Machine-learning estimates for materials that may not exist (not first-principles results)

ML-r²SCAN run on cubic UIn6MoO15(100) surface (Pm-3m) finished: E_vac − E_VBM = 6.76 eV
ML-r²SCAN+rVV10 run on Ba2MnO3 (Pnma), (101) surface finished: E_vac − E_VBM = 2.01 eV
ML-r²SCAN run on ScGa3O6 (R-3m), (01-15) surface finished: E_vac − E_VBM = 6.86 eV
ML-r²SCAN run on rhombohedral In6WO12(0001) surface (R-3) finished: E_vac − E_VBM = 7.18 eV
ML-r²SCAN run on monoclinic dialuminium titanium pentaoxide (Al2TiO5) (P2_1/c), (10-2) slab finished: E_vac − E_VBM = 7.40 eV
ML-r²SCAN run on Er2Si4CN6 (P21/c), (112) surface (remark: 4f levels left out) finished: E_vac − E_VBM = 4.53 eV
ML-r²SCAN+rVV10 run on orthorhombic Sb2TeO5(100) surface (Cmcm) finished: E_vac − E_VBM = 5.59 eV
ML-r²SCAN+rVV10 run on orthorhombic SnTiSe3(101) surface (Pnma) finished: E_vac − E_VBM = 4.91 eV
ML-r²SCAN run on orthorhombic Cs2Zn2BeTe4(110) surface (Ibam) finished: E_vac − E_VBM = 4.12 eV
ML-r²SCAN+rVV10 run on monoclinic KCaAsTe3(12-1) surface (P2_1/c) finished: E_vac − E_VBM = 4.64 eV
ML-r²SCAN run on orthorhombic ordered Ba0.5Sr0.5ZrO3(010) surface (Imm2) finished: E_vac − E_VBM = 5.13 eV
ML-r²SCAN+rVV10 run on rhombohedral CaGa2As2(10-14) surface (R-3m) finished: E_vac − E_VBM = 3.43 eV